To the reader: each result here is what a machine-learned model estimates the named functional would give, not a calculation or measurement. Some random noise has been added.

For substitutional Zr on the Cu site paired with one Ru atom in an interstitial position at nearest-neighbour distance in cuprite Cu2O, the association energy (energy released on pairing, with all species neutral) at the ML-estimated HSE06 level of theory is 1.97 eV.
The neutral complex binding energy obtained with ML-estimated HSE06 for a complex of Y on the Al sublattice and Br on the O sublattice at nearest-neighbour separation in Al2O3 (R-3c) is 1.3 eV.
At the ML-estimated HSE06 level, the association energy (energy released on pairing, with all species neutral) for Te occupying one N site and the H_N substitutional defect side by side in AlN is 3.4 eV.
In ML-estimated HSE06, the neutral-state binding energy associated with a pair of adjacent defects in anatase TiO2 comprising Mn on the Ti sublattice and the Hf-on-Ti substitution is about 0.6 eV.
The entry for a complex of As substituting for O and La at a site normally held by Ti at nearest-neighbour separation in rutile TiO2 (remark: all defects neutral) records the ML-estimated HSE06 binding energy as 1.2 eV.
[ML-estimated HSE06] The binding energy for a single Ru atom replacing Sc and the Sb_Sc substitutional defect side by side in bixbyite Sc2O3 (remark: all defects neutral) is 0.2 eV.
The predicted binding energy (separated minus paired, all defects neutral) for an extra S atom between lattice sites directly beside substitutional Se on the O site in BeO (P63mc), using ML-estimated HSE06, is 1.1 eV.
Evaluating the neutral-pair binding energy (positive when the pair is more stable than its separate neutral parts) for a pair of adjacent defects in bulk 2H-MoS2 comprising the S vacancy and Ni on the Mo sublattice with ML-estimated HSE06 gives about 2.2 eV.
For monolayer MoS2 containing Li occupying one Mo site and a vacancy left by a missing Mo atom as nearest neighbours, the ML-estimated HSE06 binding energy (neutral pair relative to its separate neutral parts, positive if bound) is 0.5 eV.
For a pair of adjacent defects in fluorite CaF2 comprising the Cr_i defect and F at an interstitial site, we find the ML-estimated HSE06 pair binding energy (neutral charge states, negative if unbound) to be 6.8 eV.
The predicted pair dissociation energy (energy needed to split the neutral pair into isolated neutral defects) for the nearest-neighbour pair of interstitial Cu and the Cl interstitial in rutile GeO2, using ML-estimated HSE06, is 2.0 eV.
Within ML-estimated HSE06, the defect binding energy (pair and separate parts all uncharged, positive means bound) for Ge occupying one Si site and substitutional Se on the C site on neighbouring sites in SiC (F-43m) comes to about 1.1 eV.
